A fitted model's guesses for materials that may not exist.

| Compound | Theory | Shortest distance across [Å] |
|---|---|---|
| TmTl(110) (Pm-3m) covered by CsBr(100) (Pm-3m) | ML-r2SCAN+rVV10 | 2.9 |
| CaTiO3(100) (Pnma) covered by W2B(101) (I4/mcm) | ML-r2SCAN+rVV10 | 1.9 |
| SnS(100) (Pnma) covered by Ni3Se2(10-11) (R32) | ML-r2SCAN+rVV10 | 2.5 |
| CuAlO2(01-12) (R-3m) covered by Cu3Au(111) (Pm-3m) | ML-r2SCAN+rVV10 | 2.1 |
| BaH2(001) (Pnma) covered by Cu3TaSe4(110) (P-43m) | ML-r2SCAN+rVV10 | 1.6 |
| Dy2O3(110) (Ia-3) covered by YSi2(10-11) (P6/mmm) | ML-r2SCAN+rVV10 | 1.7 |
| Ba3MgNb2O9(11-20) (P-3m1) covered by InF3(01-12) (R-3c) | ML-r2SCAN+rVV10 | 2.0 |
| TmNiSb(110) (F-43m) covered by Te2SO7(110) (Pmn21) | ML-r2SCAN+rVV10 | 2.0 |
| InGaSb2(001) (P-4m2) [zincblende (100)] covered by Ru2Si(001) (Pnma) | ML-r2SCAN+rVV10 | 2.5 |
| CoSb3(110) (Im-3) covered by HfB12(100) (Fm-3m) | ML-r2SCAN+rVV10 | 2.0 |
| Sc2C(01-11) (P-3m1) covered by Pd(110) (Fm-3m) | ML-r2SCAN+rVV10 | 2.1 |
| Al2O3(100) (C2/m) covered by SmSI(0001) (R-3m) | ML-r2SCAN+rVV10 | 3.4 |